Estimates for ideal, clean interfaces

fcc Co (110)/Ta<sub>2</sub>C (0001) / ML-r2SCAN+rVV10 / work of separation: 4.88 J/m²
R-3 Pd20Te7(01-12) on Cmcm NiB(111) / ML-r2SCAN+rVV10 / work of separation: 2.5 J/m²